Neither calculated nor measured, every value below is a machine-learned model's estimate of what the named method would find. Some random noise has been added.

Next is an overlayer of TiN (001) on ζ-Fe2N-structured Mo2C (111) with C at 0.34 monolayer coverage at the buried interface (remark: not checked against measurements), where ML-r²SCAN puts the work of separation (relaxed, with the impurity staying on whichever surface gives the lower energy) at 1.23 J m⁻².
ML-r²SCAN predicts the relaxed adhesion energy (work per area to split the interface, minimized over which surface keeps the impurity) for anti-CdI2-structured Ta2C (01-11) covered first with P at a coverage of 1.44 ML and then with Sr (111) (remark: not checked against measurements) to be 2.0 J m⁻².
This section concerns the defect in diamond-cubic Ge (Fd-3m) made by adding Zr at an interstitial site to a vacancy decorated with four Zn on adjacent substitutional sites (remark: all defects neutral), whose binding energy of the added interstitial in ML-HSE is 2.27 eV.
The ML-r²SCAN value of the minimum segregation energy (interface minus semiconductor interior, at the most favourable site) for an interstitial W atom at the boundary between Si (001) and a film of a-Ga2O3 (remark: an idealized interface; a learned potential made the glass) is about 0.08 eV.
The ML-r2SCAN+rVV10 number for the work of separation of a film of Ir (111) on antifluorite-structured Na2O (111) with O at 1/4 monolayer coverage at the interface (remark: this method failed a lab check: a work of adhesion's change between two substrates) is about 0.8 J m⁻².
Applied to a single Te atom replacing Si at the interface that Si (001) forms with a-Zr0.7La0.3O1.85 (remark: an idealized interface; a learned potential made the glass), ML-r²SCAN gives the segregation energy per atom (most stable interface position minus a position inside the semiconductor) as -0.6 eV.
Result for the AgMg (110)/aluminium diboride-structured ScB2 (10-11) stack with 9.6e14 B atoms per square centimetre between the layers (remark: this method has passed no lab check, and failed one on pairs that react), ML-r2SCAN+rVV10 level, impurity-modified work of separation: 1.74 J m⁻².
With exchange and correlation described by ML-HSE, the binding energy (positive if they attract) (between neutral defects) for Pd_Si–B_Si in 3C-SiC (No. 216) is about 0.7 eV.
The ML-r²SCAN number for the segregation energy of the Ta interstitial at the interface that Ge (001) forms with Y2Au (relaxed from COD 2018284) (remark: an idealized interface) is -2.4 eV.
What does ML-r²SCAN give for the interfacial work of separation (both surfaces relaxed, impurity retained by the one that binds it more strongly) of In (101) on rock salt-structured LiF (001) with a sheet density of 9.0e14 F atoms per cm² trapped beneath the film (remark: not checked against measurements)? about 0.3 J m⁻².
Checked the ML-HSE Eb for neutral pair from neutral constituents (positive if bound) for Re at the Si position adjacent to La at the Si position in zincblende SiGe (chemically ordered alloy) and got 1.3 eV.
System: CuZn (110) deposited over 6.4 atoms/nm² of Si on A-type sesquioxide-structured La2O3 (0001) (remark: not checked against measurements); functional: ML-r²SCAN; interfacial work of separation: 1.02 J m⁻².
